# Machine-learning estimates for possibly hypothetical materials (not calculations)

Calculations on amorphous Si59Zn14Ca14B13 oxide with ML-r²SCAN+rVV10 (remark: a learned potential made the glass) yield a formation energy per atom (E_form) of -2.83 eV per atom.
With ML-r²SCAN+rVV10, we obtain for amorphous Se39Al29Ge25Sb7 (remark: a learned potential made the glass) a formation energy per atom (E_form) of -0.52 eV per atom.
With ML-r²SCAN+rVV10, we obtain for amorphous Si0.04B0.63C0.09H0.24 (1.583 g/cm3) (remark: a learned potential made the glass) a formation energy per atom (E_form) of 0.18 eV per atom.
With ML-DFT-r2SCAN, we obtain for amorphous Co55Fe39Nb6 (remark: a learned potential made the glass) a formation energy per atom (E_form) of 0.08 eV per atom.
With ML-r²SCAN+rVV10, we obtain for amorphous Ga47Sn44Ba9 oxide (remark: a learned potential made the glass) a formation energy per atom (E_form) of -1.95 eV per atom.
With ML-DFT-r2SCAN, we obtain for amorphous Zr56Ni22N22 (remark: a learned potential made the glass) a formation energy per atom (E_form) of -0.84 eV per atom.
With ML-r²SCAN+rVV10, we obtain for amorphous Ta2O5-ZrO2-HfO2-Al2O3 (28.3 mol% ZrO2, 14.2 mol% HfO2 and 2.4 mol% Al2O3, balance Ta2O5) (remark: a learned potential made the glass) a formation energy per atom (E_form) of -3.19 eV per atom.
Calculations on amorphous Fe42P29Hf29 with ML-DFT-r2SCAN (remark: a learned potential made the glass) yield a formation energy per atom (E_form) of -0.52 eV per atom.
Calculations on amorphous Fe75B15P10 with ML-DFT-r2SCAN (remark: a learned potential made the glass) yield a formation energy per atom (E_form) of -0.05 eV per atom.
Calculations on amorphous N65Ge22Si13 oxide with ML-r²SCAN+rVV10 (remark: a learned potential made the glass) yield a formation energy per atom (E_form) of -1.47 eV per atom.
With ML-r²SCAN+rVV10, we obtain for amorphous Si0.28C0.6H0.12 (2.100 g/cm3) (remark: a learned potential made the glass) a formation energy per atom (E_form) of 0.41 eV per atom.
With ML-r²SCAN+rVV10, we obtain for amorphous Ta2O5-SiO2-ZrO2 (34.4 mol% ZrO2 and 27.4 mol% Ta2O5, balance SiO2) (remark: a learned potential made the glass) a formation energy per atom (E_form) of -3.15 eV per atom.
With ML-r²SCAN+rVV10, we obtain for amorphous Si0.91La0.09O0.84N0.74 (remark: a learned potential made the glass) a formation energy per atom (E_form) of -2.06 eV per atom.
Calculations on amorphous Ca52Si48 oxynitride with 50% N with ML-r²SCAN+rVV10 (remark: a learned potential made the glass) yield a formation energy per atom (E_form) of -2.24 eV per atom.
Calculations on amorphous Fe70Si20Nb7P3 with ML-DFT-r2SCAN (remark: a learned potential made the glass) yield a formation energy per atom (E_form) of -0.10 eV per atom.
With ML-r²SCAN+rVV10, we obtain for amorphous Si29Ge4Se67 (remark: a learned potential made the glass) a formation energy per atom (E_form) of -0.35 eV per atom.
Calculations on amorphous SnO2-SiO2-MgO (18 mol% SiO2 and 15 mol% MgO, balance SnO2) with ML-r²SCAN+rVV10 (remark: a learned potential made the glass) yield a formation energy per atom (E_form) of -2.09 eV per atom.
With ML-r²SCAN+rVV10, we obtain for amorphous Si0.53Ga0.47O1.31N0.31 (remark: a learned potential made the glass) a formation energy per atom (E_form) of -2.16 eV per atom.
Calculations on amorphous MgO/Ga2O3-doped SnO2 (21.5 mol% MgO and 2.6 mol% Ga2O3) with ML-r²SCAN+rVV10 (remark: a learned potential made the glass) yield a formation energy per atom (E_form) of -1.95 eV per atom.
Calculations on amorphous B59Ta37Y4 with ML-DFT-r2SCAN (remark: a learned potential made the glass) yield a formation energy per atom (E_form) of -0.37 eV per atom.
With ML-r²SCAN+rVV10, we obtain for amorphous Sb42Te41Sn17 (remark: a learned potential made the glass) a formation energy per atom (E_form) of -0.01 eV per atom.
With ML-r²SCAN+rVV10, we obtain for amorphous Ge43S43Sb14 (remark: a learned potential made the glass) a formation energy per atom (E_form) of -0.11 eV per atom.
With ML-DFT-r2SCAN, we obtain for amorphous Fe74B12Hf8W6 (remark: a learned potential made the glass) a formation energy per atom (E_form) of 0.09 eV per atom.
Calculations on amorphous SnO2-SiO2-BaO (28 mol% SiO2 and 15 mol% BaO, balance SnO2) with ML-r²SCAN+rVV10 (remark: a learned potential made the glass) yield a formation energy per atom (E_form) of -2.26 eV per atom.
With ML-r²SCAN+rVV10, we obtain for amorphous ZnO-ZrO2-P2O5 (38.1 mol% ZrO2 and 5.8 mol% P2O5, balance ZnO) (remark: a learned potential made the glass) a formation energy per atom (E_form) of -2.63 eV per atom.
Calculations on amorphous Zr75Ta25 oxide with ML-r²SCAN+rVV10 (remark: a learned potential made the glass) yield a formation energy per atom (E_form) of -3.50 eV per atom.
Calculations on amorphous Si47Al38Bi15 oxide with ML-r²SCAN+rVV10 (remark: a learned potential made the glass) yield a formation energy per atom (E_form) of -2.82 eV per atom.
Calculations on amorphous Co48B35Ta17 with ML-DFT-r2SCAN (remark: a learned potential made the glass) yield a formation energy per atom (E_form) of -0.14 eV per atom.
With ML-r²SCAN+rVV10, we obtain for amorphous Nb54Hf46 oxide (remark: a learned potential made the glass) a formation energy per atom (E_form) of -3.22 eV per atom.
Calculations on amorphous Fe78B19Si3 with ML-DFT-r2SCAN (remark: a learned potential made the glass) yield a formation energy per atom (E_form) of 0.02 eV per atom.
Calculations on amorphous Fe37Co33Al30 with ML-DFT-r2SCAN (remark: a learned potential made the glass) yield a formation energy per atom (E_form) of -0.11 eV per atom.
With ML-r²SCAN+rVV10, we obtain for amorphous Hf0.52La0.48O0.76N0.67 (remark: a learned potential made the glass) a formation energy per atom (E_form) of -2.73 eV per atom.